To the reader: each result here is what a machine-learned model estimates the named functional would give, not a calculation or measurement. Some random noise has been added.

If you need the interfacial work of separation for the In (101)/V-terminated aluminium diboride-structured VB2 (0001) interface after the addition of an amount of C equivalent to 1 ML (remark: this method has passed no lab check, and failed one on pairs that react), estimated r2SCAN+rVV10 gives 2.1 J/m².
The estimated DFT (r2SCAN) work of separation for Cu (111) bonded to tugarinovite-structured MoO2 (-101) with an amount of Si equivalent to 0.20 ML in between (remark: not checked against measurements) is 0.8 J/m².
For the impurity-modified work of separation for a layer of Au (111) on a substrate of X2 oxyorthosilicate-structured Y2SiO5 (-111) with 0.91 ML of O sandwiched between them (remark: this method failed a lab check: a work of adhesion's change between two substrates), the estimated r2SCAN+rVV10 value is about 0.8 J/m².
For the Ir (111)-on-Fe2P-structured Pd2Si (11-21) interface carrying 0.25 ML of C (remark: not checked against measurements), we find the estimated DFT (r2SCAN) relaxed work of separation to be 2.8 J/m².
In the estimated DFT (r2SCAN) description of the Cu (111)/lithium niobate-structured LiTaO3 (10-10) junction incorporating Mn impurities at 1.3e15 cm⁻² (remark: not checked against measurements), the relaxed adhesion energy (work per area to split the interface, minimized over which surface keeps the impurity) is 1.26 J/m².
With the estimated DFT (r2SCAN) functional, the interfacial work of separation for a layer of RuAl (110) on a substrate of β-YF3-structured YF3 (001) with Cl impurities at 8.0e14 cm⁻² sandwiched between them (remark: not checked against measurements) works out to 0.12 J/m².
With estimated r2SCAN+rVV10, the relaxed film-substrate work of separation for the Mo (110)/pseudobrookite-structured Ta3N5 (110) junction incorporating 0.38 ML of Cl (remark: this method failed its lab check) is 0.4 J/m².
For the NiAl (110)-on-HfO2 (111) (baddeleyite type) interface carrying S at a dose of 6.8e14 cm^-2 (remark: not checked against measurements), the estimated DFT (r2SCAN) relaxed work of separation is about 0.3 J/m².
Note that the estimated DFT (r2SCAN) relaxed interfacial work of separation for Fe (110) on Pt-terminated delafossite-structured PtCoO2 (0001) with 13.1 Ti atoms per square nanometre trapped beneath the film (remark: not checked against measurements) is about 5.7 J/m².
This section concerns an overlayer of Ir (111) on HfO2 (111) (baddeleyite type) with O at 3/4 monolayer coverage at the buried interface (remark: this method failed a lab check: a work of adhesion's change between two substrates), whose relaxed work of separation (impurity left on the energetically preferred surface) in estimated r2SCAN+rVV10 is 0.8 J/m².
Here the work of adhesion (energy per area to part the interface into relaxed surfaces, leaving the impurity where the energy is lower) for Au (111) on rhenium trioxide-structured ReO3 (110) with an amount of H equivalent to 0.73 ML trapped beneath the film (remark: not checked against measurements) is given by estimated DFT (r2SCAN) as 0.0 J/m².
For the Ir (111)/rutile-structured RuO2 (110) junction incorporating S at a dose of 1.1e15 cm^-2 (remark: not checked against measurements), the relaxed work of separation at the estimated DFT (r2SCAN) level of theory is about 0.27 J/m².
For the NiAl (110)/FeSi-structured CoSi (001) stack with 3.5 B atoms per square nanometre between the layers (remark: this method has passed no lab check, and failed one on pairs that react), the relaxed separation work expected from estimated r2SCAN+rVV10 is 3.61 J/m².
Method: estimated DFT (r2SCAN); property: relaxed work of separation (cost per unit area of detaching the film, with the impurity on the more favourable face); structure: Ag (001) bonded to anti-rutile-structured Ti2N (101) with N at a coverage of 0.40 ML in between (remark: not checked against measurements); value: 1.61 J/m².
